Q: What does ML-r2SCAN with HSE06 band edges give for the HfNi₂Si₂–H-terminated diamond(110) interface (remark: this method failed a lab check)?
A: The Schottky barrier to the conduction band is 4.91 eV.